## Ca₂Cu₄Si₃Sb (P4mm)
ML-r2SCAN results
bulk modulus: 88 GPa

## ZrB₁₂(111)/trigonal SiO₂(011̄1) interface
ML-r2SCAN+rVV10 with HSE06 band edges results
remark: this method failed a lab check
Φ_Bn: 3.22 eV

## Ba₆Zn₄Si₆Pt₇ (C2/m)
ML-r2SCAN results
elastic shear modulus: 24.6 GPa

## praseodymium nitride (PrN) (Fm3̄m), (110) surface
ML-r2SCAN results
remark: 4f levels left out
E_vac − E_VBM: 2.94 eV

## InGaSb₂(100) [zincblende (110)]/Ca₂Ge(001) interface
ML-r2SCAN+rVV10 results
remark: this method failed a lab check
W_sep: 1.20 J/m²

## Na2Hf2UV2Te11 (Pm)
ML-r2SCAN+D4 results
enthalpy of formation: -0.87 eV per atom

## TiNiAl intermetallic (Imma), (001) surface
ML-r2SCAN results
WF: 4.16 eV

## bismuth iron technetium oxide (Bi₂FeTcO₆) (Pc), neutral V(O), O-rich regime
ML-r2SCAN results
energy of formation: 3.58 eV

## amorphous SiO₂/HfO₂ with a mixed-oxide dipole layer (50% In, 50% Pr)
ML-r2SCAN results
remark: a learned potential made the glass; this method failed a lab check; the HfO2 is largely crystalline
threshold-voltage change (ΔV_TH): -0.409 V

## Co₂Cu₃RhAu₂ intermetallic (Pmmn)
ML-r2SCAN results
estimated VBM–CBM gap: 0.00 eV

## amorphous As₃₁Te₆₉ (at.%)
ML-HSE06 results
remark: a learned potential made the glass
estimated electronic gap not counting tail states: 1.25 eV

## PbAlTe2 (R-3m), neutral Pb vacancy, Pb-rich
ML-r2SCAN+rVV10 results
energy of formation: -0.47 eV

## SrYbEuH₂I₂F₂ (P1̄)
ML-r2SCAN results
electron effective mass: 0.73 m_e

## Ge(111) covered by ZrZn
ML-r2SCAN with HSE06 band edges results
remark: this method failed a lab check
Φ_Bn: 0.48 eV

## potassium magnesium zinc fluoride (K₃Mg₂ZnF₉) (P3̄m1)
ML-r2SCAN results
static dielectric constant ε_0: 6.9

## film of Ga(010) on LaOBr(001) (matlockite structure)
ML-r2SCAN+rVV10 results
remark: this method failed a lab check
W_sep: 0.23 J/m²

## amorphous P₁₈Se₈₂ (at.%)
ML-r2SCAN+rVV10 results
remark: a learned potential made the glass
elastic modulus (E): 13.0 GPa

## stack of two PdBr₂ monolayers
ML-r2SCAN+rVV10 results
remark: this method failed a lab check
work of separation W_sep: 0.262 J/m²

## zinc vanadium oxide (ZnV₃O₆) (R3), (101̄7) surface
ML-r2SCAN results
surface formation energy: 1.17 J/m²

## potassium sodium thallium fluoride (K₂NaTlF₆) (Fm3̄m), (110) surface
ML-r2SCAN results
E_vac − E_VBM: 7.98 eV

## GdAl₈Fe₄Au intermetallic (Cm)
ML-r2SCAN results
intraband plasma frequency: 2.45 eV

## magnesium hafnium titanium nitride (MgHf₂TiN₄) (Imma)
ML-r2SCAN results
estimated VBM–CBM gap: 0.00 eV

## Tl in the Al matrix (T = 750 K)
ML-r2SCAN results
free energy of grain boundary segregation: -0.74 eV

## SrPdAuAl2 (P4/nmm), (001) surface
ML-RPBE results
E_ads of CO (RPBE): -0.75 eV